Read every value below as a machine-learned estimate of what the stated method would give, not as a calculation or measurement. Some random noise has been added.

Density functional theory with ML-predicted HSE06 puts the pairwise binding energy for the nearest-neighbour configuration of an added Cr atom on top of the layer and an added Co atom on top of the layer in single-layer WSe2 (remark: all defects neutral) at 1.52 eV.
For a vacant site bordered by one Zn in substitutional positions in silicon (Si) after capturing one Nb atom in an interstitial position, ML-predicted HSE06 gives the neutral-interstitial binding energy as 2.6 eV.
In ML-predicted r2SCAN+rVV10, the relaxed interfacial work of separation associated with Ag (111) on W-terminated WC (0001) (tungsten carbide type) with 5.9 atoms/nm² of C trapped beneath the film (remark: this method has passed no lab check, and failed one on pairs that react) is about 2.4 J m⁻².
ML-predicted HSE06 | a defect pair in single-layer WSe2 with an adsorbed Ni atom next to a single C atom replacing Se | neutral-pair binding energy (positive when the pair is more stable than its separate neutral parts) | about 2.3 eV
With the ML-predicted HSE06 functional, the binding energy (positive if they attract) (between neutral defects) for an Ag-on-Ge substitution complexed with a Sn-on-Ge substitution (Ag_Ge–Sn_Ge) in zincblende SiGe (ordered alloy) works out to 0.2 eV.
The value we adopt for the ML-predicted HSE06 pairing energy (neutral pair from neutral constituents, positive if bound) of the Si_O–Zr_Ti center in anatase titanium dioxide is -1.12 eV.
We report the ML-predicted HSE06 binding energy (positive if they attract) (between neutral defects) for Ta at an interstitial site paired with a substitutional Sb impurity at the S site in tungstenite (WS2) (P6_3/mmc, hexagonal) as about 0.82 eV.
With the ML-predicted r²SCAN functional, the relaxed separation work (lower of the values for leaving the impurity on the film or on the substrate) for a layer of Al (111) on a substrate of TaB (101) (CrB type) with 10.2 atoms of S per square nanometre sandwiched between them (remark: not checked against measurements) works out to 0.7 J m⁻².
